Compound  Space group  Theory  Result
AsIr2La2O2Y  Cmcm  ML-DFT (r2SCAN)  figure of merit ρλ along the optimal transport axis 25 ×10⁻¹⁶ Ω m²
AgCa2ClO6  P21/c  ML-DFT (r2SCAN)  estimated smallest direct gap including spin–orbit coupling (SOC) 1.7 eV